Learned estimates of DFT results (not calculations):

We ran ML-r2SCAN with hybrid band edges on amorphous Zn0.7Zr0.3O0.79N0.34 on Ge (remark: a learned potential made the glass; this method failed a lab check) and found that its conduction band offset (Zn0.7Zr0.3O0.79N0.34 relative to Ge) is 0.90 eV.
We ran ML-r2SCAN with HSE06 band edges on a NbCr2 contact to InP(110) (remark: this method failed a lab check) and found that its n-SBH is 0.33 eV.
We ran ML-r2SCAN+U on Ca8Cr6O21SbTi (#2) and found that its modulus of rigidity (G) is 97 GPa.
When AlCd2GaP6Si2 (#65) is calculated with ML-r2SCANh (remark: without LO-TO splitting), the highest-frequency Γ mode without LO–TO splitting is 515 1/cm.